| Compound | Method | Remark | Optical constant n at 633 nm |
|---|---|---|---|
| amorphous Hf49N38Si13 oxynitride with 12% N | ML-r²SCAN with HSE06's shift | a learned potential made the glass; this method failed a lab check | 2.079 |
| amorphous (ZnO)0.691(Ga2O3)0.212(HfO2)0.097 | ML-r²SCAN with HSE06's shift | a learned potential made the glass; this method failed a lab check | 1.970 |
| amorphous Mg96Ta4 oxide | ML-r²SCAN with HSE06's shift | a learned potential made the glass; this method failed a lab check | 1.737 |
| amorphous Zn55Zr18N17H10 (at.%, ρ = 2.253 g/cm³) | ML-r²SCAN with HSE06's shift | a learned potential made the glass; this method failed a lab check | 2.66 |